Output of a DFT surrogate (not calculations).

B₃CoMn (space group Cmcm) / ML-DFT (r2SCAN) / orientation-averaged linear expansion coefficient α(300 K): 8.2 ×10⁻⁶ K⁻¹
AgAsS (space group Pnma) / ML-hybrid DFT (HSE06) / predicted energy band gap: 0.55 eV
Al₂Pt₃Ta (111) (space group P4/mmm) / ML-DFT (PBEsol) / work function φ: 4.76 eV
Hf4CuSi4 on ZnTe(001) / ML-DFT (r2SCAN) / interfacial energy: 0.79 J m-2
As₄Cu₂Zr₃ (space group R3̄m) / ML-DFT (r2SCAN) / shear elastic modulus: 55 GPa
GeN₄TiZn₂ (space group I4̄2m), at 300 K / ML-DFT (r2SCAN) / kL (no isotope scattering): 51 W/m·K
Zn₀.₁₂₅Mg₀.₈₇₅S₀.₃₁₂₅Se₀.₆₈₇₅–InP heterointerface, strained to Ge (110) / ML-HSE06+SOC (remark: this method failed a lab check) / conduction-band edge of InP above that of Zn₀.₁₂₅Mg₀.₈₇₅S₀.₃₁₂₅Se₀.₆₈₇₅: -0.55 eV
hexagonal WC(101̄0)/columbite CaNb₂O₆(110) stack / ML-r2SCAN+rVV10 with HSE06 band edges (remark: this method failed a lab check) / Schottky barrier height for electrons: 1.78 eV
B₄CoTc (101̄1) (space group P6̄m2) / ML-DFT (r2SCAN) / specific surface energy: 2.70 J m-2
Al₂AuIr₄RbV (001) (space group P4/nmm) / ML-DFT (r2SCAN) / specific surface energy: 0.13 J m-2
Ca₂CuF₅ (001) (space group P1̄) / ML-r2SCAN+rVV10 / valence band maximum below the vacuum level: 4.76 eV
Cr (space group Im-3m), dilute Ag solute / ML-DFT (r2SCAN) / heat of solution with respect to the pure elemental solute: 1.91 eV
CdMg₇S₂₄Zn₁₆ (space group Pm) / ML-DFT (r2SCAN) / isotropic average of the lattice thermal conductivity tensor at 300 K without isotopic disorder (phonon Boltzmann equation, r2SCAN meta-GGA): 10.6 W/m·K
InP/In0.25Al0.75As0.8125Sb0.1875 on InP(001) / ML-HSE06+SOC (remark: this method failed a lab check) / valence-band edge of InP above that of In₀.₂₅Al₀.₇₅As₀.₈₁₂₅Sb₀.₁₈₇₅: -0.32 eV
Si-Al-Ti-B-O glass (cation ratio Si:Al:Ti:B = 44:26:21:9) / ML-DFT (r2SCAN) (remark: a learned potential made the glass) / static relative permittivity: 6.54
Mg₃O₁₉Pd₃Re₂Si₃ (space group P1̄) / ML-DFT (r2SCAN) / shear elastic modulus: 49.0 GPa
C₂H₁₂O₄S (001) (space group P2₁/c), from the bulk band edges / ML-DFT (r2SCAN) / valence band maximum below the vacuum level: 5.84 eV
F₃NbPt (space group R3̄) / ML-DFT (r2SCAN) / ΔEf: -2.25 eV/atom
BiRu₄Ta₂Zn (312) (space group P4/mmm) / ML-DFT (r2SCAN) / work function φ: 4.10 eV
C₄H₆FO₆Tb (space group C2/m) / ML-r2SCAN and r2SCAN+rVV10 / static dielectric constant: 5.41
Bi6HfO8(PO4)2 (space group C2), Nb on Hf's site, in the growth that favours it most / ML-r2SCAN with HSE06 band edges (remark: further charges may be stable) / midgap formation energy: 0.37 eV
L12 VIr₃(110)/cubic GeTe(100) stack / ML-r2SCAN+rVV10 with HSE06 band edges (remark: this method failed a lab check) / Schottky barrier height for electrons: 0.39 eV
LiNaO₁₀Pa₂ (102) (space group P2₁/m) / ML-DFT (r2SCAN) / specific surface energy: 0.45 J m-2
Cu₂LaZn₄ (110) (space group P4₂/mnm) / ML-DFT (r2SCAN) / specific surface energy: 1.22 J m-2
RbSe₃ (space group P2₁/c), bromine dopant on a selenium site (Br_Se) / ML-r2SCAN+rVV10 with HSE06 band edges (remark: further charges may be stable) / ε(0/−1) − Ev: 0.86 eV
CaGaZrN3 (space group Cc) / ML-hybrid DFT (HSE06) / predicted energy band gap: 3.73 eV
PbSe₃Zr (space group Amm2) / ML-DFT (r2SCAN) / ε∞ (r2SCAN): 10.3
solid solution of ruthenium in molybdenum at a temperature of 900 K / ML-DFT (r2SCAN) / grain-boundary segregation free energy ΔG_seg: -0.92 eV
arsenic-selenium-sulfur glass (6 at.% As, 27 at.% Se and 67 at.% S) / ML-r2SCAN+rVV10 (remark: a learned potential made the glass) / mass density: 2.74 g cm⁻³
Ca3Pt2 (space group P-3m1) / ML-DFT (r2SCAN) / orientation-averaged linear expansion coefficient α(300 K): 14.2 ×10⁻⁶ K⁻¹
K2AsO2(PO4) (space group C2/m), (201) surface, from the bulk band edges / ML-DFT (r2SCAN) / valence band maximum below the vacuum level: 6.47 eV
double-layer FeTe / ML-r2SCAN+rVV10 (remark: this method failed a lab check) / interfacial work of separation: 0.324 J m-2